La2Ga2BRh (space group P-3m1) by ML-r2SCAN -> unscreened plasma energy (minimum over polarisation directions) 2.78 eV
Al<sub>5</sub>Ir<sub>4</sub>Pd (space group P4/mmm, #123) by ML-r2SCAN -> unscreened plasma energy (minimum over polarisation directions) 4.36 eV
CuIrLaY (space group Amm2, #38) by ML-r2SCAN -> unscreened plasma energy (minimum over polarisation directions) 3.13 eV
BiSeSn<sub>2</sub> (space group R-3m, #166) by ML-r2SCAN -> unscreened plasma energy (minimum over polarisation directions) 5.95 eV